Predictions of a model fitted to DFT (not calculations):

## Pt(111) in contact with MoB(112) (α-MoB type)
ML-r2SCAN+rVV10 results
remark: this method failed a lab check
work of separation: 4.41 J m-2

## a-In17Ge9Te27Se47
ML-r2SCAN with HSE06's shift results
remark: a learned potential made the glass; this method failed a lab check
estimated Tauc optical gap: 1.01 eV